Surrogate-model predictions

At the ML-estimated r2SCAN+rVV10 level, P63/mmc Tl(10-11) on I4/mcm RbN3(001) (remark: this method failed a lab check: work of separation) shows a W_sep of 0.38 J/m².
According to ML-estimated r2SCAN+rVV10, cubic RuAl (110) with a rutile IrO₂ (101) overlayer has a W_sep of 3.54 J/m².
According to ML-estimated r2SCAN+rVV10, rhombohedral CaCO₃ (0001) with a fcc Cu (111) overlayer (remark: this method failed a lab check: work of separation) has a W_sep of 0.61 J/m².
According to ML-estimated r2SCAN+rVV10, fluorite-type NiSi₂ (110) with a tetragonal Nb₃B₂ (100) overlayer has a W_sep of 3.49 J/m².
According to ML-estimated r2SCAN+rVV10, tetragonal MnIr (112) with a B2 HoRh (110) overlayer has a W_sep of 3.64 J/m².
According to ML-estimated r2SCAN+rVV10, cubic CuBr (110) with an ilmenite-type CaSnO₃ (101̄4) overlayer has a W_sep of 0.8 J/m².
At the ML-estimated r2SCAN+rVV10 level, Fm-3m Rh2P(111) on Pm-3n V3Si(100) shows a W_sep of 4.02 J/m².
At the ML-estimated r2SCAN+rVV10 level, rhombohedral As (0001) with a fcc Ac (111) overlayer shows a W_sep of 1.62 J/m².